* CdAg2SiSe3S (#8), terbium atom occupying a cadmium lattice site (Tb_Cd), at the allowed chemical potentials that minimize its formation energy: ML-r2SCAN+rVV10 with HSE06 band edges (remark: further charges may be stable) formation energy with the Fermi level at midgap 1.33 eV
* β-AlGaO3–β-AlGa0.75In0.25O3 heterointerface on β-Al0.25Ga1.75O3(010): an ML model of a dielectric-dependent hybrid + SOC (remark: this method failed a lab check) valence band lineup (β-AlGaO3 measured from β-AlIn0.25Ga0.75O3) 0.08 eV
* Si3B10N (#8): ML-DFT-r2SCAN bulk modulus 190 GPa
* La4Ge5Si2 (#10): ML-DFT-r2SCAN rigidity modulus 41.2 GPa